# Predictions of a model fitted to DFT (not simulated directly)

ML-HSE06 + SOC run on In0.3125Ga0.6875P0.125Sb0.875/In0.875Ga0.125As0.5P0.5 interface, (001) orientation, at the in-plane lattice constant of GaSb finished: estimated first layer's gap = 0.409 eV
ML-DFT-r2SCAN run on YCu8Al4 [I4/mmm] finished: transverse sound speed = 2.87 km/s
ML-r2SCAN+rVV10 with HSE06 band edges run on Pnma HfSi(001) contact to Ia-3 La2O3(110) (remark: this method failed a lab check) finished: hole barrier = 3.78 eV
ML-r2SCAN with HSE06 band edges run on Si4SnGeAs12 [P-1], vacancy on the Si sublattice (V(Si)) (remark: further charges may be stable) finished: transition level below conduction band (0/-1) = 0.52 eV